Surrogate-model predictions

{"compound": "MoP(10-10)/Ba2ZnN2(001) interface", "method": "estimated r2SCAN+rVV10", "remark": "this method failed a lab check: work of separation", "work of separation [J/m²]": 1.23}
{"compound": "I4/mcm Hf2Si(001) on Pm-3m ScPd3(100)", "method": "estimated r2SCAN+rVV10", "work of separation [J/m²]": 4.85}
{"compound": "TiSi2(001) [Cmcm]/RbSmO2(10-11) interface", "method": "estimated r2SCAN+rVV10", "remark": "this method failed a lab check: work of separation", "work of separation [J/m²]": 0.93}
{"compound": "OsP2(101)/B6As(10-11) interface", "method": "estimated r2SCAN+rVV10", "work of separation [J/m²]": 2.91}
{"compound": "Fm-3m Cu(100) on Pm-3m TmIn3(110)", "method": "estimated r2SCAN+rVV10", "work of separation [J/m²]": 2.39}
{"compound": "Au(001) on MgAl2O4(001) (spinel structure)", "method": "estimated r2SCAN+rVV10", "remark": "this method failed a lab check: a work of adhesion's change between two substrates", "work of separation [J/m²]": 0.73}
{"compound": "Pm-3m LaZn(100) on Pm-3m RuAl(100)", "method": "estimated r2SCAN+rVV10", "work of separation [J/m²]": 4.45}
{"compound": "AlSb(110)/AuBr(001) interface", "method": "estimated r2SCAN+rVV10", "work of separation [J/m²]": 0.37}
{"compound": "VN(001) (rock salt structure) covered by Pt3Sn(111)", "method": "estimated r2SCAN+rVV10", "remark": "this method has passed no lab check, and failed one on pairs that react", "work of separation [J/m²]": 1.73}
{"compound": "NdSe(100)/PrOCl(001) interface", "method": "estimated r2SCAN+rVV10", "remark": "this method failed a lab check: work of separation", "work of separation [J/m²]": 0.79}
{"compound": "Ti5Si3(10-10)/Cu2SnTe3(010) interface", "method": "estimated r2SCAN+rVV10", "work of separation [J/m²]": 2.12}
{"compound": "Co2MnAl(111)/PaN(100) interface", "method": "estimated r2SCAN+rVV10", "work of separation [J/m²]": 3.63}
{"compound": "CuAu(101) on CaWO4(001) (scheelite structure)", "method": "estimated r2SCAN+rVV10", "remark": "this method failed a lab check: a work of adhesion's change between two substrates", "work of separation [J/m²]": 0.43}
{"compound": "Fm-3m Ac(111) on Pnma SrZnO2(001)", "method": "estimated r2SCAN+rVV10", "remark": "this method failed a lab check: work of separation", "work of separation [J/m²]": 1.48}
{"compound": "Bi2O2Te(112)/SnSe2(0001) interface", "method": "estimated r2SCAN+rVV10", "work of separation [J/m²]": 0.36}
{"compound": "Fm-3m Au(110) on P6322 Ni3N(11-21)", "method": "estimated r2SCAN+rVV10", "work of separation [J/m²]": 2.76}
{"compound": "Be(0001)/Cu3TaTe4(110) interface", "method": "estimated r2SCAN+rVV10", "remark": "this method failed a lab check: work of separation", "work of separation [J/m²]": 0.72}
{"compound": "Sc2Te3(001)/ThO2(110) interface", "method": "estimated r2SCAN+rVV10", "work of separation [J/m²]": 0.95}
{"compound": "Nb2C(100)/Rh(111) interface", "method": "estimated r2SCAN+rVV10", "work of separation [J/m²]": 4.29}
{"compound": "Ta2C(01-11)/Ru(10-11) interface", "method": "estimated r2SCAN+rVV10", "work of separation [J/m²]": 5.07}
{"compound": "Cu3TaTe4(100)/PbClF(001) interface", "method": "estimated r2SCAN+rVV10", "work of separation [J/m²]": 0.48}
{"compound": "TiAlN2(001) [rock salt (100)]/RuSb2(101) interface", "method": "estimated r2SCAN+rVV10", "remark": "this method failed a lab check: work of separation", "work of separation [J/m²]": 1.84}
{"compound": "Sb2S3(101)/NaInS2(10-14) interface", "method": "estimated r2SCAN+rVV10", "work of separation [J/m²]": 0.31}
{"compound": "Hf(10-11)/SrMg(110) interface", "method": "estimated r2SCAN+rVV10", "work of separation [J/m²]": 1.92}